| compound | space group | method | highest polar LO phonon frequency [cm-1] |
|---|---|---|---|
| CsKCuAgGe2S6 | P1 | ML-r2SCAN+rVV10 and r2SCAN | 442 |
| MgBe4O5 | R3m | ML-r2SCAN and HSE06 | 1074 |
| NaIn₃P₂Se₂ | No. 176 | ML-r2SCAN and r2SCAN+rVV10 | 347 |
| C12H12F4O8Ca | P-1 | ML-r2SCAN+rVV10 and r2SCAN | 3488 |
| Sr₇Al₃Bi₇Te₁₂Se₁₀ | No. 38 | ML-r2SCAN and r2SCAN+rVV10 | 396 |
| potassium manganese indium arsenide (KMnInAs₆) | No. 62 | ML-r2SCAN and r2SCAN+rVV10 | 267 |
| ZrGeTe₃S | No. 36 | ML-r2SCAN and r2SCAN+rVV10 | 351 |
| double perovskite La₂MnMgO₆ | - | ML-r2SCAN+U and HSE06 | 702 |